ML estimates for materials that may not exist (not simulated directly).

Compound  Theory  Remark  Result
In0.4375Ga0.5625As0.9375Sb0.0625/In0.75Ga0.25As0.0625P0.9375, pseudomorphic on InP(001)  ML-HSE06 with spin–orbit coupling  this method failed a lab check  conduction band offset Ec(In0.75Ga0.25As0.0625P0.9375) − Ec(In0.4375Ga0.5625As0.9375Sb0.0625) 0.3 eV
ZnS0.625Te0.375/In0.0625Ga0.9375As0.9375P0.0625, pseudomorphic on Si0.625Ge0.375(001)  ML-HSE06 with spin–orbit coupling  this method failed a lab check  conduction band offset Ec(In0.0625Ga0.9375As0.9375P0.0625) − Ec(ZnS0.625Te0.375) -0.2 eV
Al0.625Ga0.375Sb/AlAs, pseudomorphic on GaSb(110)  ML-HSE06 with spin–orbit coupling  this method failed a lab check  conduction band offset Ec(AlAs) − Ec(Al0.625Ga0.375Sb) -0.6 eV
In0.125Ga0.875As/In0.9375Ga0.0625P, pseudomorphic on In0.5Ga0.5As(110)  ML-HSE06 with spin–orbit coupling  this method failed a lab check  conduction band offset Ec(In0.9375Ga0.0625P) − Ec(In0.125Ga0.875As) 0.3 eV
Al0.3125Ga0.6875P/Al0.25Ga0.75As0.9375P0.0625, pseudomorphic on GaP(001)  ML-HSE06 with spin–orbit coupling  this method failed a lab check  conduction band offset Ec(Al0.25Ga0.75As0.9375P0.0625) − Ec(Al0.3125Ga0.6875P) 0.1 eV
Ge/Zn0.5625Cd0.4375S0.6875Se0.3125, pseudomorphic on Ge(110)  ML-HSE06 with spin–orbit coupling  this method failed a lab check  conduction band offset Ec(Zn0.5625Cd0.4375S0.6875Se0.3125) − Ec(Ge) -0.2 eV
InAs/Al0.6875Ga0.3125Sb, pseudomorphic on In0.5Ga0.5As(001)  ML-HSE06 with spin–orbit coupling  this method failed a lab check  conduction band offset Ec(Al0.6875Ga0.3125Sb) − Ec(InAs) 1.0 eV
In0.0625Al0.6875Ga0.25As/Al0.1875Ga0.8125As, pseudomorphic on GaAs(001)  ML-HSE06 with spin–orbit coupling  this method failed a lab check  conduction band offset Ec(Al0.1875Ga0.8125As) − Ec(In0.0625Al0.6875Ga0.25As) -0.1 eV
AlN/In0.1875Al0.8125N, pseudomorphic on ZnO(0001)  ML-HSE06 with spin–orbit coupling  this method failed a lab check  conduction band offset Ec(In0.1875Al0.8125N) − Ec(AlN) -1.0 eV
Al0.125Ga0.875As0.8125P0.1875/In0.0625Al0.0625Ga0.875As, pseudomorphic on GaAs(110)  ML-HSE06 with spin–orbit coupling  this method failed a lab check  conduction band offset Ec(In0.0625Al0.0625Ga0.875As) − Ec(Al0.125Ga0.875As0.8125P0.1875) -0.2 eV
MgSe/Hg0.625Cd0.375Te, pseudomorphic on MgTe(110)  ML-HSE06 with spin–orbit coupling  this method failed a lab check  conduction band offset Ec(Hg0.625Cd0.375Te) − Ec(MgSe) -0.9 eV
Al0.375Ga0.625As0.875P0.125/Al0.5Ga0.5As0.25Sb0.75 on In0.1875Al0.8125As(110)  ML-HSE06 with spin–orbit coupling  this method failed a lab check  conduction band offset Ec(Al0.5Ga0.5As0.25Sb0.75) − Ec(Al0.375Ga0.625As0.875P0.125) 0.0 eV
InP/In0.4375Al0.5Ga0.0625As on GaSb(110)  ML-HSE06 with spin–orbit coupling  this method failed a lab check  conduction band offset Ec(In0.4375Al0.5Ga0.0625As) − Ec(InP) 0.1 eV
In0.8125Ga0.1875P/GaAs0.9375Sb0.0625, pseudomorphic on AlAs(001)  ML-HSE06 with spin–orbit coupling  this method failed a lab check  conduction band offset Ec(GaAs0.9375Sb0.0625) − Ec(In0.8125Ga0.1875P) 0.0 eV
AlAs0.0625Sb0.9375/Al0.5Ga0.5As0.5Sb0.5, pseudomorphic on InP(001)  ML-HSE06 with spin–orbit coupling  this method failed a lab check  conduction band offset Ec(Al0.5Ga0.5As0.5Sb0.5) − Ec(AlAs0.0625Sb0.9375) 0.1 eV
Al0.8125Ga0.1875P/Al0.75Ga0.25As0.5P0.5, pseudomorphic on GaAs(110)  ML-HSE06 with spin–orbit coupling  this method failed a lab check  conduction band offset Ec(Al0.75Ga0.25As0.5P0.5) − Ec(Al0.8125Ga0.1875P) 0.2 eV
In0.1875Al0.8125N/Al0.0625Ga0.9375N, pseudomorphic on Mg0.125Zn0.875O(10−10)  ML-HSE06 with spin–orbit coupling  this method failed a lab check  conduction band offset Ec(Al0.0625Ga0.9375N) − Ec(In0.1875Al0.8125N) -0.2 eV
Zn0.125Cd0.875Se/Al0.1875Ga0.8125As0.875P0.125, pseudomorphic on CdS(001)  ML-HSE06 with spin–orbit coupling  this method failed a lab check  conduction band offset Ec(Al0.1875Ga0.8125As0.875P0.125) − Ec(Zn0.125Cd0.875Se) 0.5 eV
ZnSe/ZnTe, pseudomorphic on ZnTe(001)  ML-HSE06 with spin–orbit coupling  this method failed a lab check  conduction band offset Ec(ZnTe) − Ec(ZnSe) 0.9 eV
Al0.1875Ga0.8125Sb/CdS0.1875Se0.8125 on In0.96Ga0.04P(001)  ML-HSE06 with spin–orbit coupling  this method failed a lab check  conduction band offset Ec(CdS0.1875Se0.8125) − Ec(Al0.1875Ga0.8125Sb) -1.0 eV
In0.3125Al0.4375Ga0.25P/GaAs, pseudomorphic on AlP(001)  ML-HSE06 with spin–orbit coupling  this method failed a lab check  conduction band offset Ec(GaAs) − Ec(In0.3125Al0.4375Ga0.25P) 0.2 eV
MgS/In0.1875Ga0.8125As0.875P0.125, pseudomorphic on GaAs(001)  ML-HSE06 with spin–orbit coupling  this method failed a lab check  conduction band offset Ec(In0.1875Ga0.8125As0.875P0.125) − Ec(MgS) -0.7 eV
InP/In0.125Ga0.875As0.125Sb0.875, pseudomorphic on In0.4375Ga0.5625Sb(001)  ML-HSE06 with spin–orbit coupling  this method failed a lab check  conduction band offset Ec(In0.125Ga0.875As0.125Sb0.875) − Ec(InP) 0.2 eV
Si0.59375Ge0.40625/Si0.0625Ge0.9375, pseudomorphic on Ge(110)  ML-HSE06 with spin–orbit coupling  this method failed a lab check  conduction band offset Ec(Si0.0625Ge0.9375) − Ec(Si0.59375Ge0.40625) 0.2 eV